ML-r2SCAN predicts that orthorhombic scandium calcium oxide (Sc<sub>3</sub>CaO) in Cmcm has an estimated band gap of 0.00 eV.
ML-PBEsol + SOC predicts that trigonal palladium platinum arsenide (Pd<sub>4</sub>Pt<sub>7</sub>As<sub>6</sub>) in P3<sub>2</sub>21 has a resistivity at 300 K of 74 μΩ cm.
ML-r2SCAN predicts that Ti5FeNiRu in I4/mcm has a formation energy of -0.34 eV per atom.
an ML model of a learned potential predicts that non-crystalline silicon tantalum oxynitride (Ta/(Si+Ta) = 0.04, N/(N+O) = 0.08) has a density of 2.50 g/cm³.
ML-RPBE predicts that the (0001) surface of trigonal YS (yttrium monosulfide) in P-3m1 has an adsorption energy of H by RPBE of -0.93 eV.
ML-r²SCAN with hybrid band edges predicts that amorphous Hf0.6Ga0.4O1.8 on monolayer MoTe2 (remark: a learned potential made the glass; this method failed a lab check) has an electron barrier of 1.17 eV.
ML-r²SCAN+rVV10 gives Al<sub>2</sub>O<sub>3</sub>–MgO–TiO<sub>2</sub> glass (43.9 mol% Al<sub>2</sub>O<sub>3</sub>, 46 mol% MgO, 10.1 mol% TiO<sub>2</sub>) (remark: a learned potential made the glass) a formation energy of -3.15 eV/atom.
ML-r2SCAN predicts that the (20-21) surface of hexagonal molybdenum scandium boride (MoScB<sub>4</sub>) in P6/mmm has a work function of 4.04 eV.
ML-r2SCAN gives orthorhombic K<sub>2</sub>YF<sub>5</sub> (potassium yttrium pentafluoride) in Cmcm a hole mass of 10.2 m_e.
ML-r2SCAN gives hexagonal intermetallic Sr<sub>2</sub>ZnGa<sub>3</sub> in P6<sub>3</sub>/mmc a shear modulus of 34.0 GPa.
ML-r²SCAN+rVV10 with HSE06 band edges predicts that Au(111) on WO3(−101) (monoclinic tungsten trioxide structure) has an electron barrier of 0.15 eV.
ML-r2SCAN predicts that the (110) surface of Y19Ag4Pt15Au in I4mm has a work function of 3.31 eV.
ML-HSE06 predicts that Se on the Be site (SeBe) in orthorhombic beryllium iron mercury selenide (BeFe<sub>3</sub>HgSe<sub>6</sub>) in Pmn2<sub>1</sub> (remark: further charges may be stable) has a transition level above valence band (+1/0) of 0.40 eV.
ML-HSE06, on the structure from r²SCAN predicts that orthorhombic cesium cobalt oxide (Cs<sub>2</sub>CoO<sub>3</sub>) in Cmce has an electronic permittivity in HSE06 of 3.56.
an ML model of a dielectric-dependent hybrid + SOC predicts that β-Al0.25In0.25Ga1.5O3/β-Al1.25Ga0.75O3 on β-Al0.5In0.5GaO3(−201) (remark: this method failed a lab check) has a hole barrier from the first layer into the second of 0.32 eV.
ML-r2SCAN gives the (010) surface of MnGaCoBi in C2221 an adsorption energy of H by r2SCAN of -0.16 eV.
ML-DD-RSH-CAM predicts that interstitial H in MgMoO4 in P2/c (remark: further charges may be stable) has a transition level above valence band (+1/0) of 3.71 eV.
ML-r2SCAN predicts that tetragonal intermetallic Nb<sub>3</sub>Cr<sub>2</sub>Ru in P4/mmm has a formation energy of -0.03 eV per atom.
ML-r²SCAN+rVV10 with HSE06 band edges gives the cerium(111)/yttrium fluoride (001) (β-YF3 type) interface an electron barrier of 2.81 eV.
ML-r²SCAN+rVV10 gives a cubic lanthanum dihydride (110)/monoclinic scandium tantalate (110) stack, coincidence cell 2 (remark: this method failed a lab check) a work of separation of 1.32 J/m².
ML-r2SCAN gives the (001) surface of PuRhGa in Pnma an adsorption energy of CO by r2SCAN of -1.62 eV.
ML-r²SCAN+U predicts that triclinic praseodymium vanadium chromium oxide (Pr<sub>4</sub>V<sub>5</sub>Cr<sub>4</sub>O<sub>22</sub>) in P-1 has a formation energy of -2.91 eV per atom.
ML-r2SCAN predicts that the (105) surface of tetragonal intermetallic HfRh<sub>4</sub>Ga<sub>3</sub> in P4/mmm has a surface energy of 1.54 J/m².
ML-r²SCAN+rVV10 with HSE06 band edges gives hexagonal ruthenium(0001) on a rhombohedral RbSmS<sub>2</sub>(10-14) substrate (remark: this method failed a lab check; 4f levels left out) an electron barrier of 0.56 eV.